Crystal & Space group & Method & Density of states at the Fermi level [per eV per atom] \\
\hline
trigonal K$_{2}$Ir$_{5}$In$_{2}$Sn$_{8}$ & P$\bar{3}$m1, trigonal & ML-r²SCAN+rVV10 & 0.341 \\